formula, symmetry, system, functional, remark, result
Fm-3m KF(100) on Fm-3m PbS(111), -, -, ML-r2SCAN+rVV10, this method failed a lab check, separation work 0.2 J/m2
SrZn2As2(0001) (P-3m1)/BeO(10-10) (P63mc) heterointerface, -, -, ML-r2SCAN+rVV10 with HSE06 band edges, -, VBO (SrZn2As2 relative to BeO) 4.4 eV
Zn3BaS4, Pmn21, "K on Ba's site, in the growth that favours it most", ML-r2SCAN+rVV10 with HSE06 band edges, further charges may be stable, formation energy ΔE_f with the Fermi level at the center of the bandgap -0.4 eV
monoclinic KFrF4, #15, -, ML-r2SCAN meta-GGA, -, high-frequency dielectric constant ε_∞ 2.5
Fr2Pd3Se4, Fddd, Fr vacancy, ML-r2SCAN+rVV10 with HSE06 band edges, further charges may be stable, acceptor ionization energy (0/1-) 0.3 eV
film of a-Zr0.9Si0.1O2 on Ga2AsP, -, -, ML-r2SCAN with hybrid band edges, a learned potential made the glass; this method failed a lab check, "conduction band offset (CBO, barrier for electrons) 1.2 eV"
Y6Ag5Sb, Immm, -, ML-DFT (PBEsol), -, shear modulus 27 GPa
tetragonal Rh5Pt5Ta4Sc6, #139, -, ML-DFT (PBEsol), -, electrical resistivity at 300 K 31 μΩ·cm